Machine-learning estimates, not calculations

formula & method & remark & work of separation [J/m²] \\
\hline
V(110) on BiOCl(001) (matlockite structure) & surrogate r2SCAN+rVV10 & this method failed a lab check: a work of adhesion's change between two substrates & 1.59 \\
monoclinic CoGe (110)/rhombohedral KErS₂ (10-14) & surrogate r2SCAN+rVV10 & this method failed a lab check: work of separation & 0.91 \\
C2/m Ni3Sn4(100) on I4/mmm MoSi2(001) & surrogate r2SCAN+rVV10 & - & 3.1 \\
tetragonal Sn (100)/orthorhombic P (010) & surrogate r2SCAN+rVV10 & this method failed a lab check: work of separation & 0.48 \\
hexagonal Pd₂Si (11-21)/tetragonal FePt (101) & surrogate r2SCAN+rVV10 & - & 3.38 \\
hexagonal Zr (0001)/pyrite-type PtAs₂ (110) & surrogate r2SCAN+rVV10 & this method failed a lab check: work of separation & 3.63 \\
rhombohedral KPrO₂ (0001)/rhombohedral Bi₂Te₂S (0001) & surrogate r2SCAN+rVV10 & - & 0.39 \\
hexagonal Hf (10-10)/orthorhombic AuSn₄ (110) & surrogate r2SCAN+rVV10 & - & 2.88 \\
Os (0001)–SnO₂ (110) (rutile structure) interface & surrogate r2SCAN+rVV10 & this method failed a lab check: a work of adhesion's change between two substrates & 2.03 \\
β′-NbRu (101)/monoclinic In₂Ge₂O₇ (110) & surrogate r2SCAN+rVV10 & this method failed a lab check: work of separation & 2.6 \\
hexagonal Ti₂GaC (0001)/antiperovskite Na₃OCl (100) & surrogate r2SCAN+rVV10 & this method failed a lab check: work of separation & 2.78 \\
orthorhombic Sr₃Sn₂O₇ (100)/cubic NaCl (110) & surrogate r2SCAN+rVV10 & - & 0.52 \\
orthorhombic Ni₃B (010)/cementite-type Cr₃C (001) & surrogate r2SCAN+rVV10 & - & 5.49 \\
double perovskite Ca₃WO₆ (010)/cubic CsCl (110) & surrogate r2SCAN+rVV10 & - & 0.81 \\
rhombohedral PdCoO₂ (01-12)/cubic FeRh (100) & surrogate r2SCAN+rVV10 & - & 3.55 \\
bcc W (100)/cubic Fe (100) & surrogate r2SCAN+rVV10 & - & 4.63 \\
cubic Rb₃AuO (110)/orthorhombic CsPbBr₃ (010) & surrogate r2SCAN+rVV10 & - & 0.79 \\
cubic FeCo (110)/tetragonal CuInSe₂ (110) & surrogate r2SCAN+rVV10 & this method failed a lab check: work of separation & 1.88 \\
cubic HoTl (111)/cubic CoAl (111) & surrogate r2SCAN+rVV10 & - & 3.45 \\
tetragonal AgGaSe₂ (110)/zircon-type TaBO₄ (110) & surrogate r2SCAN+rVV10 & - & 0.5 \\
I4/mcm W5Si3(100) on Pm-3m Ca3PN(110) & surrogate r2SCAN+rVV10 & this method failed a lab check: work of separation & 2.44 \\
orthorhombic SrHfO₃ (010)/monoclinic Ba₂ZnO₃ (001) & surrogate r2SCAN+rVV10 & - & 1.71 \\
P4mm PbTiO3(100) on R-3m AgScO2(01-12) & surrogate r2SCAN+rVV10 & - & 1.39 \\
Fm-3m Co(100) on Cmcm CaPtO3(110) & surrogate r2SCAN+rVV10 & this method failed a lab check: work of separation & 3.64 \\
P21/c NdS2(100) on P4/nmm PbClF(001) & surrogate r2SCAN+rVV10 & - & 0.77 \\
WC-type ZrTe (10-10)/CdSb-type ZnAs (001) & surrogate r2SCAN+rVV10 & this method failed a lab check: work of separation & 0.37 \\
fcc Pb (100)/orthorhombic Al₂TiO₅ (011) & surrogate r2SCAN+rVV10 & this method failed a lab check: work of separation & 0.32 \\
tetragonal MgF₂ (110)/cubic FeSi (100) & surrogate r2SCAN+rVV10 & - & 0.71 \\
fcc Ni (111)/orthorhombic Nb₅B₆ (010) & surrogate r2SCAN+rVV10 & - & 4.69 \\
B2 ErMg (110)/cubic Nb₃Sn (110) & surrogate r2SCAN+rVV10 & - & 3.1 \\
tetragonal CoPt (101)/cubic Pd₃Sn (110) & surrogate r2SCAN+rVV10 & - & 2.87 \\
cubic Nb₃Ge (111)/fluorite-type NiSi₂ (111) & surrogate r2SCAN+rVV10 & - & 3.6 \\